Formula, Symmetry, Method, Surface formation energy [J m-2]
(0001)-oriented Nb₇Mg₆ surface, R3̄m, ML-r2SCAN, 1.40
(431)-oriented W₄Ru surface, I4/m, ML-r2SCAN, 3.38